All values below are estimates from a machine-learned model of what the named method would give, not calculations or measurements. Some random noise has been added.

For the tellurium-on-Si substitution in the interfacial region of Zr5Pb3/silicon (001) (remark: an idealized interface), we find the estimated r2SCAN meta-GGA segregation energy (negative when the best interface site is more stable than a site inside the semiconductor) to be about -1.95 eV.
Turning to NiZn (relaxed from COD 1538139) on silicon (001) with an extra scandium atom between lattice sites at the interface (remark: an idealized interface), the estimated r2SCAN meta-GGA segregation energy amounts to -2.63 eV.
The estimated r2SCAN meta-GGA result for the interface segregation energy of the aluminum interstitial at the titanium digermanide/germanium (111) interface (remark: an idealized interface) is -2.2 eV.
Question: For niobium-germanium on germanium (110) with substitutional sulfur on the Ge site at the interface (remark: an idealized interface), what is the solute segregation energy (energy with the dopant at its preferred interface site less that with it in the semiconductor) in estimated r2SCAN meta-GGA? Answer: about -3.50 eV.
The segregation energy (best interface site versus semiconductor bulk, negative values favour pile-up) obtained with estimated r2SCAN meta-GGA for a substitutional bismuth atom at the buried interface of Hf2Ni-covered silicon (001) (remark: an idealized interface) is -1.2 eV.
The bulk-to-interface segregation energy obtained with estimated r2SCAN meta-GGA for aluminum at a site normally held by Si at an interface site in the triiron silicide/silicon (111) stack (remark: an idealized interface) is -1.4 eV.
